Learned estimates of DFT results for known or invented materials (not first-principles results):

Co1 H28 Ir3 Mg6 O2 in Cc, #9, at a temperature of 300 K; ML-r2SCAN meta-GGA; isotopically pure κph 2.11 W m⁻¹ K⁻¹
lithium technetium chloride (Li₂TcCl₆) in P3̄1m, #162; ML-r2SCAN meta-GGA; ΔEf -1.52 eV atom⁻¹
a-P₀.₃₃Ge₀.₂₉Se₀.₂₃Te₀.₁₅; ML-r²SCAN+rVV10 (remark: a learned potential made the glass); tensile modulus 28.5 GPa
Nd3Se4 in I-43d; ML-r2SCAN meta-GGA; plasma frequency 2.47 eV